Formula & Space group & Case & Method & Remark & Result \\
\hline
Li$_2$Te (111) with a CuInSe$_2$ (101) overlayer, lattice match 3 & - & - & ML-r2SCAN+rVV10 & this method failed a lab check & ideal work of separation (W$_{sep}$) 0.4 J m-2 \\
Rh$_8$GaAl$_2$ & C2/m & - & ML-DFT-r2SCAN & - & ΔH$_f$ -0.5 eV/atom \\
SrV13Zn2O22 & P21 & - & ML-r2SCAN+U, with HSE06's ε∞ & - & static dielectric constant ε$_0$ 20 \\
AlInN$_2$ (010) [wurtzite (10-10)] with a Co$_2$AlSi$_2$ (11$\bar{2}$0) overlayer & - & - & ML-r2SCAN+rVV10 & this method failed a lab check & ideal work of separation (W$_{sep}$) 2.4 J m-2 \\
V3Rh on Si(001), with segregated S & - & - & ML-r2SCAN with HSE06 band edges & this method failed a lab check & electron Schottky barrier 0.5 eV \\
As3O7(OH) & P21/m & - & ML-r2SCAN+rVV10 & - & ΔH$_f$ -1.2 eV/atom \\
tin & Fd$\bar{3}$m & isolated Ag solute atom & ML-DFT-r2SCAN & - & enthalpy of solution from the pure element 0.9 eV \\
Nb$_{0.31}$La$_{0.27}$Ti$_{0.26}$W$_{0.16}$O$_x$ glass & - & - & ML-r2SCAN+rVV10 & a learned potential made the glass & modulus of elasticity in tension 74 GPa \\
PdTiZnGa & F$\bar{4}$3m & - & ML-DFT-r2SCAN & - & estimated VBM–CBM gap 0.0 eV \\
Ti$_2$AlC (0001) with a ScPd$_3$ (110) overlayer & - & - & ML-r2SCAN+rVV10 & this method failed a lab check & ideal work of separation (W$_{sep}$) 4.6 J m-2 \\
dicalcium hexaborate & P4bm & B monovacancy (V$_\text{B}$) & ML-DFT-HSE06 & further charges may be stable & (+1/0) defect level above the top of the valence band 1.6 eV \\
aluminum & - & isolated Nb solute atom & ML-DFT-r2SCAN & - & enthalpy of solution from the pure element -1.1 eV \\